SrReAs₂O₈ in C2/m
functional: ML-r2SCAN+U
effective mass of electrons: 5.4 mₑ

Te₇H₅IN₂O in P2₁/c
functional: ML-r2SCAN+rVV10
effective mass of electrons: 0.71 mₑ

ZnCoO₃ in P2₁/c
functional: ML-r2SCAN+U
effective mass of electrons: 4.8 mₑ

VZrLiO₄ in Imma
functional: ML-r2SCAN+U
effective mass of electrons: 3.9 mₑ